Neural-network predictions for real and hypothetical materials (not simulated directly):

[ML-r2SCAN+rVV10] amorphous Hf₂₅.₅Zr₇.₄Si₄.₁O₄₀.₉N₂₂ (remark: a learned potential made the glass): elastic modulus = 155 GPa
[ML-r2SCAN+rVV10] amorphous tantalum zirconium niobium oxide (Ta₀.₄₇Zr₀.₃₈Nb₀.₁₅O₂.₃₁) (remark: a learned potential made the glass): elastic modulus = 102 GPa
[ML-r²SCAN] amorphous Pt-Nb-B (42 at.% Nb and 12 at.% B, balance Pt) (remark: a learned potential made the glass; the modulus is about 15% above a fully relaxed glass's): elastic modulus = 148 GPa
[ML-r2SCAN+rVV10] amorphous Ta55Zr45 oxide (remark: a learned potential made the glass): elastic modulus = 111 GPa
[ML-r2SCAN+rVV10] amorphous Se-Ta-S-Sb (16 at.% Ta, 15 at.% S and 14 at.% Sb, balance Se) (remark: a learned potential made the glass): elastic modulus = 24.5 GPa
[ML-r²SCAN] amorphous Fe-P-Si-B (18 at.% P, 8 at.% Si and 4 at.% B, balance Fe) (remark: a learned potential made the glass; the modulus is about 15% above a fully relaxed glass's): elastic modulus = 155 GPa
[ML-r2SCAN+rVV10] amorphous Si-Mg-H (39 at.% Mg and 6 at.% H, balance Si, ρ = 2.924 g/cm³) (remark: a learned potential made the glass): elastic modulus = 121 GPa
[ML-r2SCAN+rVV10] amorphous Ti-Te-Ge (32 at.% Te and 17 at.% Ge, balance Ti) (remark: a learned potential made the glass): elastic modulus = 65 GPa
[ML-r2SCAN+rVV10] amorphous In88Ti12 oxide (remark: a learned potential made the glass): elastic modulus = 109 GPa
[ML-r2SCAN+rVV10] amorphous tantalum aluminum lanthanum oxide (Ta₀.₅₂Al₀.₃₅La₀.₁₃O₂.₀₂) (remark: a learned potential made the glass): elastic modulus = 100 GPa
[ML-r2SCAN+rVV10] amorphous Si₂₇.₈B₈.₃Ga₃.₆O₃₃.₇N₂₆.₅ (remark: a learned potential made the glass): elastic modulus = 124 GPa
[ML-r2SCAN+rVV10] a-Zr0.66Hf0.17Si0.09Al0.08O1.193N0.511 (remark: a learned potential made the glass): elastic modulus = 147 GPa